Estimates, from a fitted model

Columns: ML-estimated band gap E_g [electron volts]; ML-estimated Debye temperature [kelvin]; ML-estimated bulk modulus [GPa]; ML-estimated ΔH_f [eV/atom]; ML-estimated melting point [K]
hexagonal Ca0.7Mg0.3AgSb (P-62m): 0.42 230 56 -0.60 1300
trigonal P2Ni0.24Pd2.76S8 (P-3m1): 2.04 190 17 -0.39 900
K6Ta3.1Nb0.9S22: 1.95 200 19 -0.99 960
CsSrH3: 4.52 220 18 -0.48 980
cubic Cs2 F6 Mo1 (Fm-3m): 2.42 180 19 -2.94 900
Al1 Ge2 O6: 5.53 440 58 -2.36 1400
Cs6Rb3Ga3WCl24: 3.23 140 11 -1.82 670
Cd1 Li1 Pr1 S3: 2.70 270 53 -1.62 1400